MnAl₂Si₂O₈ (P1̄) by ML-r²SCAN shifted to the HSE06 gap -> predicted onset above band gap 1.34 eV
In₂TeSe (P6̄m2) by ML-r²SCAN+rVV10 and r²SCAN -> electron Frohlich coupling 0.21